Machine-learning estimates, not calculations

LaPb₃ (111) (Pm3̄m) covered by Pd (111) (Fm3̄m)
functional: surrogate r²SCAN+rVV10
work of separation: 2.98 J/m²

PtAs₂ (110) (Pa3̄) covered by Zr (101̄1) (P6₃/mmc)
functional: surrogate r²SCAN+rVV10
remark: this method failed a lab check: work of separation
work of separation: 3.85 J/m²

Al₄CO₄ (110) (Cmc2₁) covered by Pt (111) (Fm3̄m)
functional: surrogate r²SCAN+rVV10
remark: this method failed a lab check: work of separation
work of separation: 1.14 J/m²

Pm-3m YbHg(100) on Fm-3m NiSi2(110)
functional: surrogate r²SCAN+rVV10
work of separation: 2.66 J/m²